* amorphous SiO2/HfO2 with an oxide layer of 75% Ti and 25% Ge: ML-r2SCAN (remark: a learned potential made the glass; this method failed a lab check; the HfO2 is largely crystalline) threshold-voltage change (ΔVTH) -0.081 V
* a-SiO2/a-HfO2 (oxide layer: 50% Gd + 50% Zr, 3.6×10¹⁴ cations/cm²): ML-r2SCAN (remark: a learned potential made the glass; this method failed a lab check; the HfO2 is largely crystalline) threshold-voltage change (ΔVTH) -0.257 V
* amorphous SiO2/HfO2 with a mixed-oxide dipole layer (50% B, 50% Tl): ML-r2SCAN (remark: a learned potential made the glass; this method failed a lab check; the HfO2 is largely crystalline) threshold-voltage change (ΔVTH) -0.925 V
* amorphous SiO2/HfO2 with a mixed-oxide dipole layer (75% V, 25% Gd): ML-r2SCAN (remark: a learned potential made the glass; this method failed a lab check; the HfO2 is largely crystalline) threshold-voltage change (ΔVTH) -0.240 V
* a-SiO2/a-HfO2 (oxide layer: 50% Mg + 50% Sm, 3.6×10¹⁴ cations/cm²): ML-r2SCAN (remark: a learned potential made the glass; this method failed a lab check; the HfO2 is largely crystalline) threshold-voltage change (ΔVTH) -0.430 V
* amorphous SiO2/HfO2 with a mixed-oxide dipole layer (50% Nd, 50% Mg): ML-r2SCAN (remark: a learned potential made the glass; this method failed a lab check; the HfO2 is largely crystalline) threshold-voltage change (ΔVTH) -0.487 V
* amorphous SiO2/HfO2 with a mixed-oxide dipole layer (75% P, 25% Ho): ML-r2SCAN (remark: a learned potential made the glass; this method failed a lab check; the HfO2 is largely crystalline) threshold-voltage change (ΔVTH) -0.399 V
* amorphous SiO2/HfO2 with an oxide layer of 50% Al and 50% B: ML-r2SCAN (remark: a learned potential made the glass; this method failed a lab check; the HfO2 is largely crystalline) threshold-voltage change (ΔVTH) 0.027 V